Formula; Symmetry; Method; Optical birefringence
Na3As; P63/mmc; ML-HSE06 hybrid DFT; 0.054
orthorhombic SrTbAgTe₃; Cmcm, #63; ML-HSE06 hybrid DFT; 0.121
orthorhombic HfZrTi₈Pb₁₀S₃₀; P2₁2₁2₁, #19; ML-HSE06 hybrid DFT; 0.122
monoclinic Mg₂(CO₃)F₂; C2/c, #15; ML-r2SCAN+U and HSE06; 0.104
RbNa3La2O5; Cmcm; ML-HSE06, of the electrons alone, at long wavelengths; 0.051
NaVCl4; C2/c; ML-r2SCAN+U+rVV10 and PBEsol+U; 0.193
SrFeTi2O6; C2/c; ML-r2SCAN+U and HSE06; 0.081
K3Co2Cl7; C2; ML-r2SCAN+U and HSE06; 0.025
MgMnZn5Cd5O12; C2/m; ML-r2SCAN+U and HSE06; 0.033
rhombohedral La₃AsSe₂Br₈; R3̄m, #166; ML-r2SCAN meta-GGA; 0.195
orthorhombic Sr₂GeS₃; Immm, #71; ML-HSE06 hybrid DFT; 0.659
rhombohedral CsSmS₂; R3̄m, #166; ML-HSE06 hybrid DFT; 0.143